Estimates for ideal, clean interfaces

## P63/mmc Hf(10-10) on I4/mmm WSi2(110)
surrogate r2SCAN+rVV10 results
work of separation per unit area: 4.12 J m-2

## hexagonal Zr (0001) on orthorhombic LaFeO3 (100)
surrogate r2SCAN+rVV10 results
remark: this method failed a lab check: work of separation
work of separation per unit area: 3.27 J m-2

## P4/mmm PdHg(111) on Fm-3m ErAs(100)
surrogate r2SCAN+rVV10 results
work of separation per unit area: 1.72 J m-2

## tetragonal V3B2 (100) on trigonal TiS2 (0001)
surrogate r2SCAN+rVV10 results
remark: this method failed a lab check: work of separation
work of separation per unit area: 2.67 J m-2

## Sr(111) on ReB2(11−20) (rhenium diboride structure)
surrogate r2SCAN+rVV10 results
remark: this method has passed no lab check, and failed one on pairs that react
interface separation energy: 2.58 J m-2

## orthorhombic SrGd2O4 (100) on cubic BAs (111)A
surrogate r2SCAN+rVV10 results
work of separation per unit area: 0.73 J m-2

## trigonal Ge2Sb2Te5 (0001) on cubic MgO (100)
surrogate r2SCAN+rVV10 results
work of separation per unit area: 0.28 J m-2

## cubic YAg (100) on monoclinic InNbO4 (110)
surrogate r2SCAN+rVV10 results
remark: this method failed a lab check: work of separation
work of separation per unit area: 3.29 J m-2

## tetragonal Pd4S (100) on rhombohedral MgTiO3 (0001)
surrogate r2SCAN+rVV10 results
remark: this method failed a lab check: work of separation
work of separation per unit area: 1.19 J m-2

## rhombohedral Y2C (0001) on hexagonal BeO (0001)A
surrogate r2SCAN+rVV10 results
remark: this method failed a lab check: work of separation
work of separation per unit area: 2.37 J m-2

## tetragonal LaOF (101) on tetragonal K2PtCl4 (100)
surrogate r2SCAN+rVV10 results
work of separation per unit area: 0.32 J m-2

## Pnma Sr3SiO(010) on C2/c Ta2O5(111)
surrogate r2SCAN+rVV10 results
work of separation per unit area: 2.13 J m-2

## cubic Pd (100) on cubic Cu3TaS4 (100)
surrogate r2SCAN+rVV10 results
remark: this method failed a lab check: work of separation
work of separation per unit area: 1.62 J m-2

## tetragonal Ti5Si4 (101) on tetragonal SnO2 (100)
surrogate r2SCAN+rVV10 results
remark: this method failed a lab check: work of separation
work of separation per unit area: 3.44 J m-2

## orthorhombic CrB (111) on orthorhombic NiSi (001)
surrogate r2SCAN+rVV10 results
work of separation per unit area: 3.67 J m-2

## tetragonal WSi2 (110) on cubic Ca (111)
surrogate r2SCAN+rVV10 results
work of separation per unit area: 2.3 J m-2

## cubic HfRu (110) on cubic Cu (111)
surrogate r2SCAN+rVV10 results
work of separation per unit area: 3.84 J m-2

## orthorhombic ZrGe2 (001) on cubic Cs2TeBr6 (100)
surrogate r2SCAN+rVV10 results
remark: this method failed a lab check: work of separation
work of separation per unit area: 0.37 J m-2

## Pm-3m YB6(110) on Pnma Ca2SiO4(100)
surrogate r2SCAN+rVV10 results
remark: this method failed a lab check: work of separation
work of separation per unit area: 1.68 J m-2

## cubic SiC2N4 (100) on monoclinic Ag2SiS3 (001)
surrogate r2SCAN+rVV10 results
work of separation per unit area: 0.41 J m-2

## monoclinic HfSe3 (001) on tetragonal Ba2PbO4 (110)
surrogate r2SCAN+rVV10 results
work of separation per unit area: 0.42 J m-2

## Ir (111) deposited on Al-terminated Nb2AlC (0001)
surrogate r2SCAN+rVV10 results
remark: this method has passed no lab check, and failed one on pairs that react
interface separation energy: 5.15 J m-2

## cubic Pt (111) on cubic Rb2PtCl6 (111)
surrogate r2SCAN+rVV10 results
remark: this method failed a lab check: work of separation
work of separation per unit area: 0.7 J m-2

## orthorhombic SrGd2O4 (100) on hexagonal InGaO3 (0001)
surrogate r2SCAN+rVV10 results
work of separation per unit area: 2.11 J m-2